Mn2Ni2PdRh3 (P6_3/mcm) by ML-DFT-r2SCAN → ΔH_f -0.20 eV/atom